At the ML-DFT (r2SCAN) level, amorphous Zn52B27Ta21 oxide (remark: a learned potential made the glass) shows a zero-frequency dielectric constant of 12.1. At the ML-DFT (r2SCAN) level, melt-quenched amorphous Al28Ga7.2La4.8O60 (remark: a learned potential made the glass) shows a zero-frequency dielectric constant of 11.1. At the ML-DFT (r2SCAN) level, melt-quenched amorphous Sn16.7Ga15.2Zn6.1O62.1 (remark: a learned potential made the glass) shows a zero-frequency dielectric constant of 13.5. According to ML-DFT (r2SCAN), melt-quenched amorphous Zr21.7Y13.9O64.3 (remark: a learned potential made the glass) has a zero-frequency dielectric constant of 22.0.